Estimates for ideal, clean interfaces

1. monoclinic MnPS3 (001) covered by orthorhombic Pt2Ge3 (100): surrogate r²SCAN+rVV10 (remark: this method failed a lab check: work of separation) W_sep 0.8 J/m²
2. P63/mmc Cd(0001) on Pm-3m AuZn(110): surrogate r²SCAN+rVV10 W_sep 1.5 J/m²